Neural-network predictions for materials that may not exist.

We ran ML-DFT (r2SCAN) on La2NiCu3 (#25) and found that its lightness in the CIE L*a*b* color space is 79.
We ran ML-DFT (r2SCAN) on CuAg6Al (#130) and found that its lightness in the CIE L*a*b* color space is 92.
When RuPt3Al4 (#123) is calculated with ML-DFT (r2SCAN), the lightness in the CIE L*a*b* color space is 76.
We ran ML-DFT (r2SCAN) on SrAg2GaIn (#44) and found that its lightness in the CIE L*a*b* color space is 85.
When TiIrZn3 (P21/m) is calculated with ML-DFT (r2SCAN), the lightness in the CIE L*a*b* color space is 79.
We ran ML-r2SCAN+rVV10 on NiPdP4 (#14) and found that its lightness in the CIE L*a*b* color space is 79.
When Au10Al2Ti (#69) is calculated with ML-DFT (r2SCAN), the lightness in the CIE L*a*b* color space is 84.
When Y6Ru5Zn (#65) is calculated with ML-DFT (r2SCAN), the lightness in the CIE L*a*b* color space is 74.
We ran ML-DFT (r2SCAN) on Sc8CoAg2 (C2/m) and found that its lightness in the CIE L*a*b* color space is 76.
When Ti4AgCu5 (P4/mmm) is calculated with ML-DFT (r2SCAN), the lightness in the CIE L*a*b* color space is 77.
We ran ML-DFT (r2SCAN) on Sc6Ag5Al (#65) and found that its lightness in the CIE L*a*b* color space is 71.
We ran ML-DFT (r2SCAN) on Pr4Rh10In21 (#12) and found that its lightness in the CIE L*a*b* color space is 77.
When V3NiAl3Si2 (#189) is calculated with ML-DFT (r2SCAN), the lightness in the CIE L*a*b* color space is 76.
We ran ML-DFT (r2SCAN) on Ti3ZnIn2Ga16 (#141) and found that its lightness in the CIE L*a*b* color space is 86.
We ran ML-DFT (r2SCAN) on TiAlZn6 (#62) and found that its lightness in the CIE L*a*b* color space is 82.
When Gd3AuO (#63) is calculated with ML-DFT (r2SCAN), the lightness in the CIE L*a*b* color space is 76.
We ran ML-DFT (r2SCAN) on Sc2VCoPd5W (#1) and found that its lightness in the CIE L*a*b* color space is 78.
When LaY2Ag2 (#63) is calculated with ML-DFT (r2SCAN), the lightness in the CIE L*a*b* color space is 77.
When La2ScNi5Ge4 (#71) is calculated with ML-DFT (r2SCAN), the lightness in the CIE L*a*b* color space is 74.
When LaV3Cu2RuO7 (#129) is calculated with ML-DFT (r2SCAN), the lightness in the CIE L*a*b* color space is 62.
We ran ML-DFT (r2SCAN) on HfMnIrTh (#216) and found that its lightness in the CIE L*a*b* color space is 76.
We ran ML-DFT (r2SCAN) on Hf5IrSb2 (#140) and found that its lightness in the CIE L*a*b* color space is 74.
When CaAu8Nb4 (I4/mmm) is calculated with ML-DFT (r2SCAN), the lightness in the CIE L*a*b* color space is 78.
We ran ML-DFT (r2SCAN) on Sc2Cu2Sn (#65) and found that its lightness in the CIE L*a*b* color space is 75.